Formula & Symmetry & System & Functional & Result \\
\hline
RuOs2O6 & P42/mnm & (111) surface & ML-RPBE & carbon adsorption energy calculated with the RPBE functional 2.6 eV \\
ferric molybdate (Fe$_2$Mo$_3$O$_{12}$) & Ia$\bar{3}$d, no. 230 & (100) surface plane & an ML model of the study of adsorption in HSE06+D4 (starting from r²SCAN's structures) & adsorption energy ΔE_Cl calculated with HSE06+D4 1.3 eV \\
Zn$_3$Ge$_3$N$_4$(01$\bar{1}$) & P1, no. 1 & - & ML-r2SCAN meta-GGA & E$_{ad}$ of H using r²SCAN -0.7 eV \\
MnIrAl2 & P4/mmm & (112) surface & ML-RPBE & carbon adsorption energy calculated with the RPBE functional 2.3 eV \\
MgHg$_3$S$_4$(100) & P$\bar{4}$3m, no. 215 & - & an ML model of the study of adsorption in HSE06+D4 (starting from r²SCAN's structures) & adsorption energy ΔE_O calculated with HSE06+D4 2.4 eV \\
Nb$_6$NiRu$_5$(10$\bar{1}$) & C2/m, no. 12 & - & ML-RPBE & hydrogen adsorption energy calculated with the RPBE functional -0.7 eV \\
HfGa$_3$Al$_2$(0001) & P$\bar{3}$m1, no. 164 & - & ML-RPBE & oxygen adsorption energy calculated with the RPBE functional -0.6 eV \\
TiIn$_{12}$(4$\bar{3}$$\bar{1}$1) & R$\bar{3}$, no. 148 & - & ML-RPBE & oxygen adsorption energy calculated with the RPBE functional -0.9 eV \\
MnW$_6$O(031) & Imm2, no. 44 & - & ML-r2SCAN meta-GGA & E$_{ad}$ of F using r²SCAN -1.8 eV \\
Hf$_4$Ta$_{20}$Al$_3$C$_{19}$(10$\bar{1}$0) & P6$_3$/mmc, no. 194 & - & ML-r2SCAN meta-GGA & E$_{ad}$ of H using r²SCAN -0.9 eV \\
Zr4GaC3 & P63/mmc & (10-10) surface & ML-r2SCAN meta-GGA & E$_{ad}$ of H using r²SCAN -0.9 eV \\
HfZrB2 & P4/mmm & (001) surface & an ML model of the study of adsorption in HSE06 (starting from r²SCAN's structures) & hybrid-DFT (HSE06) adsorption energy for *F -2.5 eV \\
NiSiO4 & I41/a & (001) surface & ML-RPBE & oxygen adsorption energy calculated with the RPBE functional 3.2 eV \\
Hf$_3$Zr$_7$TiIn$_2$Co$_2$(112) & P$\bar{4}$m2, no. 115 & - & ML-r2SCAN meta-GGA & E$_{ad}$ of N using r²SCAN -3.2 eV \\
cobalt arsenide (CoAs) & Pnma, no. 62 & (011) surface plane & ML-RPBE & CH$_3$ adsorption energy (RPBE) 0.9 eV \\
Mn$_5$CoIr$_5$(111) & Pm$\bar{3}$m, no. 221 & - & ML-RPBE & oxygen adsorption energy calculated with the RPBE functional -0.3 eV \\